Surrogate-model predictions for materials that may not exist

At the ML-r2SCAN level, SrIn₂N₂ (space group R3̄m, #166) shows a lattice contribution to the thermal conductivity at 300 K (directional average, single isotope per element, r2SCAN + BTE) of 14.5 W/mK.